Surrogate-model predictions

1. L21 Co2FeAl(111)/tetragonal MoO2(001): estimated r2SCAN+rVV10 work of separation 2.82 J/m²
2. NaTl-type LiGa(100)/ε-Cu15Si4(100): estimated r2SCAN+rVV10 work of separation 2.26 J/m²
3. orthorhombic LaRh(010)/hexagonal Ru7B3(10-10): estimated r2SCAN+rVV10 work of separation 2.88 J/m²
4. P63/mmc MoS2(0001) on I-42d CaGeN2(100): estimated r2SCAN+rVV10 work of separation 0.76 J/m²
5. orthorhombic Ca2Sn(001)/tetragonal LaCuOSe(101): estimated r2SCAN+rVV10 work of separation 1.07 J/m²
6. fcc Co(110)/C15 YRh2(100): estimated r2SCAN+rVV10 work of separation 3.17 J/m²
7. tetragonal Pd4Se(110)/fcc Au(111): estimated r2SCAN+rVV10 work of separation 2.65 J/m²
8. cubic Si(100)/rhombohedral SnSb2Te4(0001): estimated r2SCAN+rVV10 work of separation 0.85 J/m²
9. cubic ScAuSn(110)/cubic SnTe(100): estimated r2SCAN+rVV10 work of separation 1.44 J/m²
10. K(110) on NaCl(110) (rock salt structure): estimated r2SCAN+rVV10 (remark: this method failed a lab check: a work of adhesion's change between two substrates) work of separation 0.36 J/m²
11. Fm-3m Au(111) on C2/c MgGeO3(110): estimated r2SCAN+rVV10 (remark: this method failed a lab check: work of separation) work of separation 0.65 J/m²
12. hexagonal AlB2(0001)/tetragonal MgH2(110): estimated r2SCAN+rVV10 (remark: this method failed a lab check: work of separation) work of separation 1.02 J/m²
13. trigonal SrMg2Sb2(0001)/hexagonal CdS(0001)A: estimated r2SCAN+rVV10 work of separation 0.8 J/m²
14. cubic SrHg(100)/monoclinic NbAs2(20-1): estimated r2SCAN+rVV10 work of separation 2.24 J/m²
15. P-6m2 MoC(10-10) on R-3m AgScO2(01-12): estimated r2SCAN+rVV10 (remark: this method failed a lab check: work of separation) work of separation 1.49 J/m²
16. cubic NdSe(100)/stannite Cu2CdGeTe4(001): estimated r2SCAN+rVV10 (remark: this method failed a lab check: work of separation) work of separation 1.1 J/m²
17. Fm-3m NdSe(100) on Pbcm CaNb2O4(100): estimated r2SCAN+rVV10 (remark: this method failed a lab check: work of separation) work of separation 1.11 J/m²
18. hexagonal PtSb(10-10)/cubic TbHg(100): estimated r2SCAN+rVV10 work of separation 2.69 J/m²
19. C2/m NbAs2(10-1) on I4/mmm Ba2ZrS4(001): estimated r2SCAN+rVV10 (remark: this method failed a lab check: work of separation) work of separation 0.56 J/m²
20. α-V3S(110)/cubic Li2Te(110): estimated r2SCAN+rVV10 (remark: this method failed a lab check: work of separation) work of separation 0.89 J/m²
21. bcc Cs(110)/zinc-blende ZnTe(110): estimated r2SCAN+rVV10 (remark: this method failed a lab check: work of separation) work of separation 0.48 J/m²
22. orthorhombic Nb2B3(010)/monoclinic As2Te3(001): estimated r2SCAN+rVV10 (remark: this method failed a lab check: work of separation) work of separation 2.91 J/m²
23. orthorhombic YGe3(010)/tetragonal Ta2Ni(211): estimated r2SCAN+rVV10 work of separation 4.14 J/m²
24. CsCl-type ThTe(110)/zinc-blende BeTe(100): estimated r2SCAN+rVV10 (remark: this method failed a lab check: work of separation) work of separation 1.25 J/m²
25. tetragonal MnF2(110)/SiC(110) (F-43m): estimated r2SCAN+rVV10 work of separation 1.97 J/m²
26. Ce(111) on top of CaMoO4(001) (scheelite type): estimated r2SCAN+rVV10 (remark: this method failed a lab check: a work of adhesion's change between two substrates) work of separation 2.2 J/m²
27. tetragonal Sn(100)/sulvanite-type Cu3TaTe4(110): estimated r2SCAN+rVV10 (remark: this method failed a lab check: work of separation) work of separation 0.69 J/m²
28. cubic LuMg(100)/orthorhombic Pd3S(001): estimated r2SCAN+rVV10 work of separation 4.74 J/m²
29. antifluorite Na2Te(111)/rhombohedral RbLaS2(0001): estimated r2SCAN+rVV10 work of separation 0.47 J/m²
30. tetragonal TiAl3(101)/rhombohedral RbLuSe2(0001): estimated r2SCAN+rVV10 (remark: this method failed a lab check: work of separation) work of separation 0.42 J/m²
31. Fm-3m Ag(111) on Fd-3m C(100): estimated r2SCAN+rVV10 (remark: this method failed a lab check: work of separation) work of separation 1.61 J/m²
32. cubic ScPd3(100)/cubic Fe(110): estimated r2SCAN+rVV10 work of separation 3.79 J/m²